Neural-network predictions (not first-principles results)

With ML-r²SCAN+rVV10, we obtain for a tetragonal NbP (103)/tetragonal Mo5Ge3 (110) stack (remark: this method failed a lab check) a work of separation W_sep of 3.3 J/m².
Calculations on P4/nmm PbClF(001) on R-3c Ga2O3(01-12) with ML-r²SCAN+rVV10 (remark: this method failed a lab check) yield a work of separation W_sep of 0.7 J/m².